compound, symmetry, theory, result
CrCu₄Ge, F-43m, ML-r2SCAN meta-GGA, absorption of a small sphere in water (700 to 1350 nm) 3.44 μm²/μm³
HoRhSi, Pnma, ML-r2SCAN meta-GGA, states at Fermi level with spin-orbit coupling 0.418 per eV per atom